Approximate values: calculated results with some random noise added.

We consider B incorporated on the C sublattice paired with vanadium incorporated on the Si sublattice in 4H-SiC (remark: at or just beyond a band edge in HSE06), for which the approximate HSE06 (1+/0) level relative to the valence band maximum is about -0.1 eV.
The value we adopt for the approximate r2SCAN (1+/0) level relative to the valence band maximum of an As antisite on the Ga site paired with Te incorporated on the As sublattice (As_Ga–Te_As) in gallium arsenide (GaAs) is about 1.88 eV.
The work of separation with slabs frozen at the interface geometry that approximate r2SCAN assigns to crystalline Mo3AlN4/a-HfO2, with 7 interfacial O atoms per nm² (remark: a learned potential made the glass) is about 2.73 J/m2.
According to approximate HSE06, the highest solute-jump saddle-point energy E_sp for S migration by the vacancy mechanism in BeO (P63mc, wurtzite, on O's site, paired with a vacancy of O, charge 0) (remark: At the highest saddle the closed shell isn't the lowest electronic state) equals 4.54 eV.
Next is the interface of Si0.5Ge0.5 on Si(111) (remark: the alloy is an ordered stand-in), where approximate r2SCAN puts the hole barrier from Si0.5Ge0.5 into Si at 0.26 eV.
Method: approximate r2SCAN; property: (2+/0) level relative to the valence band maximum; structure: N on O's site next to interstitial F in monoclinic HfO2 (P21/c) (remark: N_O–F_i(+2) can rearrange into a lower defect; the host may rearrange around N_O–F_i(+2); N_O–F_i(0) can rearrange into a lower defect; N_O–F_i can rearrange into a lower defect); value: about 0.65 eV.
For reference, the approximate PBE0 E_b (positive means attraction) for N_O^1- + Ga_i^3+ -> (N_O–Ga_i)^2+ for N incorporated on the O sublattice paired with a Ga self-interstitial (N_O–Ga_i) in monoclinic Ga2O3 is about 2.26 eV.
